Output of a DFT surrogate for real and hypothetical materials (not first-principles results)

We ran ML-r²SCAN+U on BaMo(YO4)2 (P-3) and found that its electron mass (along c) is 9.1 m_e.
We ran ML-r2SCAN meta-GGA on MgScAlS4 (magnesium scandium aluminum sulfide) (Imma, orthorhombic) and found that its electron mass (along c) is 0.48 m_e.